# Neural-network predictions for real and hypothetical materials

crystal	symmetry	system	method	remark	result
tetragonal ordered Mg0.5Zn0.5S	#122	(102) surface plane	ML-DFT (r2SCAN)	-	ionization potential 6.5 eV
monoclinic Sn6Cu7Ti4	#11	-	ML-DFT (r2SCAN)	-	K0 111 GPa
orthorhombic TaAuO4	#24	-	ML-r²SCANh	-	static εr 18
triclinic TbK2CsCl6	#1	-	ML-DFT (r2SCAN)	-	rigidity modulus 5 GPa
Al3Os in contact with HfO2	-	-	ML-DFT (r2SCAN)	a learned potential made the glass; this method failed a lab check	gate electrode EWF 3.5 eV
orthorhombic Zr4Si2Te13Rh8	#29	-	ML-DFT (r2SCAN)	-	direction-averaged coefficient of linear thermal expansion (CLTE) at 300 K 9 ×10⁻⁶ K⁻¹
NaTaO3/KTa0.5Nb0.5O3 heterojunction, (001) orientation, at the in-plane lattice constant of NaNbO3	-	-	an ML model of a dielectric-dependent hybrid+SOC	this method failed a lab check	conduction-band edge of the second layer above that of the first layer -0.9 eV
amorphous SiO2–HfO2 dielectric stack incorporating a layer of Mg–Be–O with cation fractions of 75% Mg and 25% Be	-	-	ML-DFT (r2SCAN)	a learned potential made the glass; this method failed a lab check; the HfO2 is largely crystalline	change in threshold voltage -0.26 V
Mo alloyed with C (T = 650 K)	-	-	ML-DFT (r2SCAN)	-	intergranular segregation free energy -2.3 eV
amorphous In46Si40Hf14 oxide	-	-	ML-r²SCAN+rVV10	a learned potential made the glass	material density 5.4 g/cm³
orthorhombic MgB7 (001) covered by cubic SrPd2 (111), fit 2	-	-	ML-r²SCAN+rVV10	this method failed a lab check	work of separation per unit area 2.5 J m-2
rhombohedral Al2O3 (01-12) covered by tetragonal TaAs (001)	-	-	ML-r²SCAN+rVV10	this method failed a lab check	work of separation per unit area 2.2 J m-2
rhombohedral GaYNa2Cl6	#146	(2-1-13) surface plane	ML-r²SCAN+rVV10	-	ionization potential 6.4 eV
YB12 on a Ge (110) substrate	-	-	ML-r²SCAN with HSE06 band edges	this method failed a lab check	electron injection barrier 0.5 eV
amorphous Te53Zr37Si10 oxide	-	-	ML-r²SCAN with HSE06's shift	a learned potential made the glass; this method failed a lab check	estimated Tauc bandgap Eg 3.9 eV
Fm-3m ScSe(100) on Fm-3m GeTe(110)	-	-	ML-r²SCAN+rVV10	this method failed a lab check	work of separation per unit area 0.8 J m-2
film of tetragonal VNi3 (101) on orthorhombic Sb2S3 (100)	-	-	ML-r²SCAN+rVV10 with HSE06 band edges	this method failed a lab check	electron injection barrier 0.8 eV
ErCu8Al4	I4/mmm	-	ML-DFT (r2SCAN)	-	ħω_p 4.9 eV
tetragonal MnCu2BiSe4	#121	-	ML-hybrid DFT (HSE06)	-	estimated VBM–CBM gap 0.0 eV
orthorhombic Gd2C2Al	#71	-	ML-r²SCAN+rVV10	-	formation enthalpy -0.4 eV atom⁻¹
tetragonal NiCa2F6	#139	-	ML-r²SCAN+U	-	conduction-band effective mass 9 m0
ZnBe4S5	Cmc21	(201) surface	ML-r²SCAN+rVV10	-	ionization potential 6.7 eV
rhombohedral Mn2HfP3O12	#167	-	ML-r²SCAN+U	-	estimated VBM–CBM gap 0.0 eV
Al0.875Ga0.125As/GaAs0.5625Sb0.4375 heterojunction, (001) orientation, at the in-plane lattice constant of GaAs	-	-	ML-HSE06+SOC	this method failed a lab check	valence-band edge of the first layer above that of the second layer -1.1 eV